Approximate values from a learned model for materials that may not exist (not first-principles results)

[ML-r2SCAN with HSE06's shift] amorphous Si44As56 (remark: a learned potential made the glass; this method failed a lab check): estimated Tauc band gap = 1.37 eV
[ML-DFT (LDA)] LaAgGa [P63/mmc], (10-12) surface: WF = 3.44 eV
[ML-DFT (r2SCAN)] CuGa2/InGaAs2(110) contact: γ_int = 0.65 J/m^2
[ML-DFT (r2SCAN)] Al2Si11MoPt6 [C2/c], (31-2) surface: γ_surf = 1.35 J/m^2
[ML-r2SCAN+U+rVV10] monoclinic VCs2Br2Cl4 [P2]: mh = 4.1 m0
[ML-hybrid DFT (HSE06)] Cs3CeY3Se8 [R-3m], Cs on Y's site (remark: further charges may be stable): (0/+) donor level above the valence band = 0.39 eV
[ML-DFT (r2SCAN)] monoclinic ZrAl2O5 [C2/c]: modulus of rigidity (G) = 110 GPa
[ML-r2SCAN+rVV10] tetragonal BeCa2SiTe4 [I-42m]: estimated E_gap = 0.33 eV
[ML-r2SCAN+rVV10] Ce(111) on a corundum-structured Al2O3(0001) substrate (remark: this method failed a lab check): interfacial cleavage energy = 1.71 J/m^2
[ML-r2SCAN+rVV10] AlGaAs2(100) [P-4m2] [zincblende (110)] covered by CsCl(110) [Pm-3m] (remark: this method failed a lab check): work of separation (WoS) = 0.42 J/m^2
[ML-DFT (r2SCAN)] ScPt3 on AlSb(110): γ_int = 0.04 J/m^2
[ML-r2SCAN+rVV10 with HSE06 band edges] Pd2Si(11-21) [P-62m]/MgB4(001) [Pnma] (remark: this method failed a lab check): Schottky barrier height for electrons = 0.91 eV
[ML-DFT (r2SCAN)] ZnIn3AsSe4 [P1]: clamped-ion permittivity ε∞ computed with the r2SCAN functional = 7.51
[ML-DFT (r2SCAN)] hexagonal Ni4Zn10LaCa [P6_3/m]: bulk modulus B = 94 GPa
[ML-r2SCAN with HSE06's shift] amorphous 67ZrO2·18PbO·15SiO2 (remark: a learned potential made the glass; this method failed a lab check): estimated Tauc band gap = 4.36 eV
[ML-r2SCAN with HSE06 band edges] AlN [P42/mnm], Se on N's site, in the growth that favours it most (remark: further charges may be stable): defect formation energy E^f for a mid-gap Fermi level = 2.26 eV